Within ML-r2SCAN on a learned potential's paths, tellurium diffusing interstitially in HgTe (P6_3mc) (path: the easiest) is found to have a migration energy of 0.12 eV.
RbPIrAu6Br8Cl (R3m) was studied in ML-r2SCAN+rVV10, where its heat of formation equals -0.37 eV/atom.
CaY2AlN (P4/mmm) was studied in ML-r2SCAN+rVV10, where its Drude plasma frequency equals 1.00 eV.
the interface of InGaAs (In content 87.5%) with AlGaSb (Al content 50%), (001) orientation, at the in-plane lattice constant of GaSb was studied in ML-HSE06 with spin–orbit coupling (remark: this method failed a lab check), where its conduction band step from In0.875Ga0.125As to Al0.5Ga0.5Sb equals 1.31 eV.
Within ML-DD-RSH-CAM, F vacancy in CdF2 (Pbcn) (remark: further charges may be stable) is found to have a (1+/0) level relative to the valence band maximum of 7.08 eV.
Within ML-r2SCAN, Al3VFeSi2 (P4/mmm) is found to have an estimated E_gap of 0.00 eV.
Within ML-r2SCAN+U, Ba3Al2BiO9 (P-3m1) is found to have a Drude plasma frequency of 1.30 eV.
Within ML-r2SCAN, NbBe2C2 (P-31m) is found to have a G of 228 GPa.
cubic HfN(100) covered by hexagonal Ru(10-10) was studied in ML-r2SCAN+rVV10 (remark: this method failed a lab check), where its work of separation equals 3.92 J/m².
Within ML-r2SCAN, K7Cu6F19 (P2_1/c) is found to have a m_h* of 10.8 m_e.
cubic PbSe(100) covered by monoclinic Al2O3(100) was studied in ML-r2SCAN+rVV10 (remark: this method failed a lab check), where its work of separation equals 0.40 J/m².
Molybdenum on the arsenic site in NaW2O5(AsO4) (P2_12_12_1) was studied in ML-r2SCAN with HSE06 band edges (remark: further charges may be stable), where its (1+/0) level relative to the valence band maximum equals 3.05 eV.
Within ML-r2SCAN+U, Cs2Sr(SeO4)2 (P-1) is found to have an estimated E_gap of 4.70 eV.
Na3S4O2 (Pnnm) was studied in ML-HSE06, where its estimated E_gap equals 2.60 eV.
Neodymium on the barium site in ordered Ba0.25Sr0.75O (Cmmm) was studied in ML-DD-RSH-CAM (remark: further charges may be stable; 4f levels left out), where its (1+/0) level relative to the valence band maximum equals 5.53 eV.
the Si/Dy0.9Y0.1O1.5 interface was studied in ML-r2SCAN with hybrid band edges (remark: a learned potential made the glass; this method failed a lab check; 4f levels left out), where its conduction band offset (barrier for electrons) equals 1.50 eV.
Within ML-r2SCAN+rVV10, BaAg2O2 (Pnma) is found to have an electron effective mass of 0.83 m_e.
Within ML-r2SCAN, AgCu2O (I4/mmm) is found to have an electron-phonon resistivity at 300 K of 28.7 micro-ohm cm.
Within ML-r2SCAN+rVV10, the (10-11) La4Ir2I surface (R-3m) is found to have a vacuum work function of 2.79 eV.
trigonal SiO2(10-10) covered by rhombohedral KSmS2(10-14) was studied in ML-r2SCAN+rVV10 (remark: this method failed a lab check), where its work of separation equals 1.30 J/m².
amorphous Te66N34 oxide was studied in ML-r2SCAN (remark: a learned potential made the glass), where its dielectric constant κ (static) equals 20.9.
Cu3AgP3Se4 (P-1) was studied in ML-r2SCAN, where its m_h* equals 1.06 m_e.
Ti0.72Al0.28O1.86 glass was studied in ML-r2SCAN (remark: a learned potential made the glass), where its dielectric constant κ (static) equals 23.1.
Within ML-r2SCAN with HSE06's shift, Si0.61B0.2P0.19O1.995 glass (remark: a learned potential made the glass; this method failed a lab check) is found to have an estimated Tauc band gap of 7.90 eV.